# Machine-learning estimates for materials that may not exist (not first-principles results)

nickel (111) coating on yttrium tantalate (−111)
functional: ML-r²SCAN+rVV10
remark: this method failed a lab check
interfacial work of separation: 1.22 J/m^2

BaCo₂N₂(411) slab in I4/mcm, #140
functional: ML-BEEF-vdW, on RPBE's structures
adsorption energy ΔE_C calculated with the BEEF-vdW functional: 2.71 eV

P-4m2 InGaAs2(100) [zincblende (110)] on P-4m2 CdZnTe2(100) [zincblende (110)]
functional: ML-r²SCAN+rVV10 with HSE06 band edges
valence band step from CdZnTe₂ to InGaAs₂: 0.31 eV

amorphous 74SiO₂–17GeO₂–9ZrO₂ (mol%)
functional: ML-r²SCAN+rVV10
remark: a learned potential made the glass
mass density: 2.67 g/cc

MnV3O6 in P1
functional: ML-r2SCAN
B_0: 187 GPa

Ta₂Pd₃S₈(110) slab in Pbam, #55
functional: ML-r2SCAN
ionization potential (IP): 5.73 eV

a-AlO₁.₀₃₆N₀.₃₀₉
functional: ML-r2SCAN
remark: a learned potential made the glass
per-atom formation energy: -2.62 eV atom⁻¹

CsRbPbCl6 in P312
functional: ML-r²SCAN+rVV10
hole effective mass m_h*: 18.1 mₑ